Q: What does ML-r2SCAN with HSE06 band edges give for a PtIn2 contact to AlGaN2(000-1) (remark: this method failed a lab check)?
A: The n-SBH is 2.89 eV.

Task: estimate the ML-DFT (r2SCAN) result for Al alloyed with Nb (T = 550 K).
Answer: Gibbs energy of GB segregation -0.38 eV

Task: estimate the ML-r2SCAN+rVV10 result for gallium(010) bonded to Ti-terminated Ti2GaC(0001) (remark: this method failed a lab check).
Answer: ideal work of separation (W_sep) 3.73 J m⁻²

Q: What does ML-DFT (r2SCAN) give for largely disordered NiTa/a-ZrO2 (remark: a learned potential made the glass)?
A: The unrelaxed work of adhesion is 3.77 J m⁻².

Q: What does ML-DFT (r2SCAN) give for Ba3Ta2O8 [No. 64]?
A: The average electron effective mass is 0.60 m₀.

Task: estimate the ML-r2SCAN, quasi-harmonic to first order result for VBi3Pb2Se5 [No. 166].
Answer: mean linear thermal expansion coefficient at 300 K from r2SCAN 18.0 10⁻⁶/K

Task: estimate the ML-DFT (r2SCAN) result for Pt2HgS3 [No. 164].
Answer: formation energy per atom -0.41 eV/atom

Task: estimate the ML-DFT (r2SCAN) result for Cs2MoAs2O9 [P-1] (remark: without LO-TO splitting).
Answer: maximum zone-center phonon frequency (no LO-TO splitting) 992 cm^-1